These calculated values have been blurred a little, so none is exact

Q: What does approximate HSE06 give for the Ti-on-Hf substitution and N on the O sublattice side by side in ferroelectric orthorhombic HfO2 (remark: some electrons of N_O–Ti_Hf(-6) may be the host's own; N_O–Ti_Hf(-6) may not be converged)?
A: The fixed-charge binding energy for N_O(-1) + Ti_Hf(-2) + 3 e⁻ → N_O–Ti_Hf(-6) is -0.48 eV.

Task: estimate the approximate HSE06 result for the N-on-O substitution paired with Hf at a site normally held by Zr at nearest-neighbour distance in monoclinic ZrO2 (P21/c).
Answer: pair binding energy for a Fermi level at mid-gap -0.23 eV